Predictions of a model fitted to DFT for real and hypothetical materials

Q: What does ML-r2SCAN give for orthorhombic AlSnZnSb3 in Imm2?
A: The electronic dielectric permittivity εel (r2SCAN meta-GGA) is 14.8.

Task: estimate the ML-r2SCAN+U and HSE06 result for monoclinic CoMg2Sb2S8 in C2/c.
Answer: optical permittivity ε_opt 7.12

Q: What does ML-HSE06 give for monoclinic CuY2ErO6 in Pc?
A: The optical permittivity ε_opt is 4.91.

Task: estimate the ML-HSE06 result for monoclinic FeCuAg2O4 in P2/m.
Answer: optical permittivity ε_opt 8.3